Approximate values from a learned model for possibly hypothetical materials (not simulated directly)

According to ML-r²SCAN with HSE06 band edges, V_Se in LiLaSe2 [R-3m] (in the growth that favours it most) (remark: further charges may be stable) has a formation energy with Fermi level in mid gap of -0.01 eV.
According to ML-r²SCAN with HSE06 band edges, Au_i in Ba3Al4O9 [P-1] (in the growth that favours it most) (remark: further charges may be stable) has a formation energy with Fermi level in mid gap of 2.17 eV.
According to ML-r²SCAN with HSE06 band edges, As_P in K2AsP2 [Fddd] (in the growth that favours it most) (remark: further charges may be stable) has a formation energy with Fermi level in mid gap of -0.06 eV.
According to ML-r²SCAN with HSE06 band edges, Sn_i in SrSn7As10 [P1] (in the growth that favours it most) (remark: further charges may be stable) has a formation energy with Fermi level in mid gap of 0.77 eV.
According to ML-r²SCAN with HSE06 band edges, Li_Mg in MgGaF5 [C2221] (in the growth that favours it most) (remark: further charges may be stable) has a formation energy with Fermi level in mid gap of -0.17 eV.
According to ML-r²SCAN+rVV10 with HSE06 band edges, Al_i in Sr3Al3As5 [R-3c] (in the growth that favours it most) (remark: further charges may be stable) has a formation energy with Fermi level in mid gap of 1.95 eV.
According to ML-r²SCAN with HSE06 band edges, vanadium on the magnesium site in Mg2ZnSb2 [P3m1] (in the growth that favours it most) (remark: further charges may be stable) has a formation energy with Fermi level in mid gap of 0.85 eV.
At the ML-r²SCAN with HSE06 band edges level, S_Mg in MgCdZn2S4 [P-4m2] (in the growth that favours it most) (remark: further charges may be stable) shows a formation energy with Fermi level in mid gap of 1.98 eV.
According to an ML model of the study of a defect (r²SCAN+rVV10, against HSE06's band edges), interstitial C in Sb4Se3S3 [Pmc21] (remark: further charges may be stable) has a defect's formation energy in mid-gap, under the growth that favours it of 2.57 eV.
At the ML-r²SCAN with HSE06 band edges level, F_i in BaGaF5 [P21/c] (in the growth that favours it most) (remark: further charges may be stable) shows a formation energy with Fermi level in mid gap of 0.38 eV.
According to ML-r²SCAN with HSE06 band edges, As_Se in CuBSe2 [Pna21] (in the growth that favours it most) (remark: further charges may be stable) has a formation energy with Fermi level in mid gap of 0.13 eV.
At the ML-r²SCAN+rVV10 with HSE06 band edges level, C_As in SrLaAsSe [R3m] (in the growth that favours it most) (remark: further charges may be stable) shows a formation energy with Fermi level in mid gap of 1.75 eV.